Estimates, from a fitted model

IIRC the ML-estimated dielectric constant of Ge1.35Mg0.65O3 is around 12.
Exercise 4. Use the fact that the ML-estimated low-frequency dielectric constant of Sn0.2Ge0.8P is 17.5.
Typical value at room temperature, ML-estimated static relative permittivity of Cu0.92Co0.08Cr2O4: 11.4
The ML-estimated static dielectric constant of TiGeO4, for what it's worth, is 39.6.
At room temperature, ordered K0.5Rb1.5NiF4 has an ML-estimated static dielectric constant of 5.5.
props['Cs9Bi7Br30']['ML-estimated static dielectric constant'] = '11.7'
Typical ML-estimated dielectric constant of CdHfNb2O8: 24.9
ML-estimated static dielectric constant of NaLi2Sb is 12 at RT.